Estimates, from a fitted model

For each compound: ML-estimated band-gap energy [electron volts]; ML-estimated volume modulus [GPa]; ML-estimated Young's modulus [GPa]; ML-estimated Debye temperature [kelvin]; ML-estimated fusion temperature [K]
Fe₂CuP₁.₈₈H₆N₀.₁₂O₁₂ [Pbca] is 2.76 59 79 452 850
BeFe₂O₄ is 2.02 194 220 658 1700
K₀.₂₅Cu₁.₈Sn₀.₉₉Mn₀.₉₈Se₄ is 1.25 46.6 47 207 1000
In₀.₄₄Ga₀.₅₆P is 1.99 79 110 365 1400
Cd0.72Zn0.08In2.1Ag0.1Te4 is 1.05 28.0 37 164 1000
Gd2Pb2S7 is 1.43 58 71 223 1300
Sr₂PdN₂ is 0.86 77 100 321 1500
HfS₁.₉₁Te₀.₀₉ is 1.52 38.5 63 230 1700
CsCdCO₃F is 4.98 58 60 270 1100
Bi₀.₆Y₁.₄SI₂O₁₁ is 3.94 53 66 283 1100
Cr₀.₇₅Al₀.₂₅Ag₂Se₂ is 0.75 59 48 171 1100
SmPSe is 1.10 81 110 298 1800
Y₀.₉₆Lu₀.₀₄PdSb is 0.21 95 110 280 1700
PrZnO₃ is 3.49 158 160 401 1700
Pr₃Si₁.₉₂Pt₀.₀₈S₈I is 2.60 51 63 261 1500
Ce₂Tl₂GeSe₆ is 1.55 33.6 42 168 1200
Al₀.₂₃Ga₁.₇₇O₃ is 5.13 186 230 577 1900
CaHf₀.₂Ti₃.₈N₆ [Cmcm] is 1.16 197 320 685 2000
MgAg₂GeSe₃S is 2.02 49.1 42 201 1100
In3.97As0.03Se3 [Pnnm] is 0.66 32.7 46 197 890
Cs₂Hg₂P₂OsSe₈ is 1.93 21.8 28 140 940
SrSnHgSe₄ is 2.06 32.4 41 171 1100
Yb₂PtSe₄ is 0.79 69 67 190 1600
KB₃P₁.₈As₀.₂S₁₀ is 3.27 17.2 27 250 750
K₀.₃₇Na₀.₆₃Cl is 8.29 22.3 31 279 950
Sr₁.₈Ca₀.₂IrO₄ is 0.41 150 130 354 1900
Eu3PH10I [Pnma] is 2.23 27.5 44 252 830
InGeS3 is 2.20 38.6 48 225 1100
Ca3MoN4 is 2.66 82 100 427 1900
NaCr(PS₃)₂ is 1.63 23.3 31 240 1000
In₂B(SbO₄)₃ is 3.29 139 150 428 1600
Mo2Cl2O is 2.07 36.2 45 216 950